Machine-learning estimates, not calculations

* monoclinic HfO2 [P21/c], La substituting for Hf next to interstitial F: ML-estimated HSE06 (remark: shallow levels aren't counted) 0/-2 thermodynamic level (from VBM) 1.69 eV
* β-Si3N4, In_Si substitutional defect with a single Al atom replacing Si as its nearest neighbour: ML-HSE06 stabilization energy of the pair in Al_Si(0) + In_Si(-1) → Al_Si–In_Si(-1) 0.2 eV
* InGaZnO4 [P2/m], nearest-neighbor pair of an iron interstitial and a gallium vacancy, an ordered alloy: ML-predicted HSE06 complex binding energy with E_F at mid-gap 4.46 eV
* Si2N2O, Sn(i) in the 0 charge state, orthorhombic: ML-predicted r2SCAN energy barrier for diffusion (excluding formation) 0.93 eV
* zinc-blende GaP [F-43m], Cr_i interstitial beside Cl in place of one P atom: ML-predicted HSE06 (remark: shallow levels aren't counted) +3/+2 charge-state transition energy above the VBM 0.28 eV
* wurtzite AlN, missing Al atom beside Li replacing an Al atom: ML-HSE06 (remark: shallow levels aren't counted) 0/-1 charge-state transition energy above the VBM 1.67 eV
* rutile SnO2 [P42/mnm], Hf-on-Sn substitution paired with C occupying one O site at nearest-neighbour distance: estimated HSE06 (remark: shallow levels aren't counted) transition level above valence band (+2/-1) 2.69 eV
* zinc-blende GaAs, single F atom replacing As and Mg at a site normally held by Ga side by side: surrogate HSE06 binding energy, neutral complex from neutral partners 2.11 eV
* CuAu-I ordered InGaAs2, C_As substitution next to zirconium on the gallium site, an ordered alloy: estimated HSE06 complex binding energy with E_F at mid-gap 0.52 eV
* HfSiO4 [I41/amd], Cd_Si-N_O complex: ML-estimated HSE06 binding energy (positive if they attract) (Cd_Si(-1) + N_O(0) → Cd_Si–N_O(-1)) 1.5 eV
* alpha-quartz SiO2, Cd-on-Si substitution immediately neighbouring S at a site normally held by O: ML-predicted HSE06 binding energy (positive if they attract) (Cd_Si(0) + S_O(0) → Cd_Si–S_O(0)) 3.96 eV
* monoclinic ZrO2, complex of the Ga-on-O substitution and a single N atom replacing O at nearest-neighbour separation: ML-predicted HSE06 binding energy of the -1 complex 0.86 eV
* WSe2 [P63/mmc], migration of interstitial Pt, bulk 2H, charge +1: surrogate HSE06 migration enthalpy 1.05 eV
* bixbyite Sc2O3, N on O's site next to interstitial C: ML-predicted HSE06 binding energy (positive if they attract) (between neutral defects) 2.55 eV
* ZnS [F-43m], arsenic hopping via vacancies, zinc-blende, on S's site, paired with a vacancy of S, charge +1: surrogate r2SCAN long-range migration barrier 1.94 eV
* α-Al2O3 [R-3c], one Cu atom in an interstitial position paired with the Cl_O substitutional defect at nearest-neighbour distance: ML-estimated HSE06 neutral complex dissociation energy 2.62 eV